crystal	space group	case	theory	remark	result
baddeleyite-structured HfO2 (111) with an Al3Sc (111) overlayer	-	-	ML-r2SCAN+rVV10	this method failed a lab check	wetting angle 104 °
NaV11C4O16	Cm	-	ML-r2SCANh	-	ρ_calc 4.44 g cm⁻³
Sr3CaYGa12Bi3S28	P-1	-	ML-DFT-r2SCAN	-	Pugh ratio (K/G) 1.78
ZrCoBi2C	P4/mmm	-	ML-DFT-r2SCAN	-	mean atomic volume 20.8 Å^3/atom
TiAl8Si3O20	Cm	-	ML-DFT-r2SCAN	-	vibrational Helmholtz energy A_vib at 1000 K -108 meV/atom
BaPd2As2	P4/mmm	-	ML-DFT-r2SCAN	-	intensity reflection coefficient at 633 nm 40.8 %
Zr2LaF11	I4/mcm	-	ML-DFT-r2SCAN	-	predicted volume deformation potential of the minimum direct band gap -4.84 eV
Ti2Ga3GeSbO12	P42nm	-	ML-DFT-r2SCAN	-	vibrational Helmholtz energy A_vib at 50 K 70.3 meV/atom
NiIBr	P63mc	-	ML-r2SCAN+U+rVV10 shifted to the HSE06 gap	-	long-wavelength birefringence 0.099
Al2NiCaBa2F14	C2/c	-	ML-DFT-r2SCAN	-	electron-polaron mass m_pol 14.0 m0
Cs2HfTeSe2	Cmcm	-	ML-r2SCAN+rVV10 shifted to the HSE06 gap	-	energy at which direct absorption first reaches 1 per micrometre 2.29 eV
(1 1 0) Cr4Mn3LaBr12 surface	Im-3	from the bulk band edges	ML-r2SCAN+U	-	EA 3.92 eV
TiN (100) on ZnAs (010)	-	-	ML-r2SCAN+rVV10	-	interface dipole -1.37 eV
Rb3Sc2Sb10Pt2Au3	C2/c	-	ML-DFT-HSE06	-	predicted band gap including spin-orbit coupling 0.28 eV
PtAlO2	Pnma	-	ML-DFT-r2SCAN	-	imaginary part of the interband dielectric function at 0.75 eV 8.3
BiNiNd3	P21/m	-	ML-DFT-r2SCAN	-	cohesive energy per atom with spin-orbit coupling (SOC) 4.24 eV/atom